Estimates, from a fitted model

# ML-estimated band-gap energy [electronvolts]; ML-estimated melting point [K]; ML-estimated formation enthalpy [eV/atom]; ML-estimated elastic modulus [GPa]; ML-estimated linear coefficient of thermal expansion [10⁻⁶/K]
CrBi2Cl1.8Br0.2O11 is 2.9 694 -0.72 41 23.3
H2CeN2 is 2.6 1156 -0.93 100 12.6
Ba3Dy1.97Lu0.03P4S16 is 3.3 1284 -1.39 44 13.7
Na0.05K0.95ScSe2O6 is 5.3 1137 -1.97 51 22.2
BaFBiS2 is 1.2 1230 -1.91 60 17.4
BaDyCuS3 is 2.3 1604 -1.95 80 13.8
PrHS0.3Se0.7O5 is 5.0 1038 -2.10 79 15.2
CsSmTiSe4 is 1.3 1349 -1.67 35 19.1
La4Zn2In2S11 is 2.4 1468 -1.70 79 12.8
Rb0.7K1.3TiCl6 is 2.4 781 -2.02 20 34.1
RbIn3GaSn2Sb7 is 0.31 775 -0.19 49 12.4
Ca1.8Zn0.2ScSbO6 is 4.0 2206 -2.99 220 8.9
Rb2TeBr4Cl2 is 2.1 885 -1.25 19 39.1
PbH12C6Se2Cl2 is 2.8 422 -0.10 14 27.0
Ba2NiOsWO8 is 1.0 1663 -2.26 130 10.0
LiNb0.33Ta0.67O3 is 4.1 1657 -2.90 190 12.8